Formula	Symmetry	Case	Functional	Result
Mg4HfS6	C2/m	(51-1) surface	ML-RPBE	DFT (RPBE) adsorption energy for H* 1.22 eV
Al2TaY3(110)	#123	-	ML-r2SCAN	DFT-r2SCAN NH3 adsorption energy -1.10 eV
NiYB3(010)	#63	-	ML-RPBE	DFT (RPBE) adsorption energy for H* -0.57 eV
V3MnS8(10-10)	#186	-	ML-BEEF-vdW, on RPBE's structures	E_ads(H) from BEEF-vdW -0.26 eV
Ba3In2Cu5Si5Pd5(11-20)	#160	-	ML-r2SCAN	r²SCAN ΔE_ads(H) -0.45 eV
NbRu7	Fm-3m	(331) surface	ML-RPBE	DFT (RPBE) adsorption energy for C* 1.09 eV
ZrGeO4(11-1)	#14	-	ML-RPBE	DFT (RPBE) adsorption energy for H* 0.43 eV
InCo2AgTe6(001)	#8	-	ML-RPBE	DFT (RPBE) adsorption energy for Cl* -0.19 eV
BaGe2O5(001)	#64	-	ML-RPBE	DFT (RPBE) adsorption energy for H* 2.04 eV
Be4Au3Pd2Ir(010)	#7	-	an ML model of the study of adsorption in HSE06 (starting from r2SCAN's structures)	HSE06 ΔE_ads(H) -0.42 eV
Au2Cu3(121)	#83	-	ML-RPBE	DFT (RPBE) adsorption energy for H* -0.03 eV
ZnRu2Th(111)	#225	-	ML-r2SCAN	r²SCAN ΔE_ads(N) -1.27 eV